Estimated by a model fitted to DFT

When a vacancy–indium defect pair (VN–InGa) in wurtzite GaN is calculated with ML-HSE06 hybrid DFT (remark: shallow levels aren't counted), the transition level above valence band (+1/0) is 2.9 eV.
When a nickel–manganese defect pair (Ni_i–Mn_Si) in 4H-SiC (P63mc) is calculated with ML-predicted HSE06 hybrid DFT (remark: shallow levels aren't counted), the transition level above valence band (0/-1) is 1.71 eV.
We ran ML-HSE06 hybrid DFT on an iron–copper defect pair (Fe_i–Cu_i) in low quartz (SiO2) and found that its binding energy (positive if they attract) (Cu_i(-1) + Fe_i(0) → Cu_i–Fe_i(-1)) is 0.8 eV.
We ran ML-estimated HSE06 hybrid DFT on a gallium–arsenic defect pair (GaAl–AsN) in w-AlN and found that its binding energy (positive if they attract) (between neutral defects) is 0.14 eV.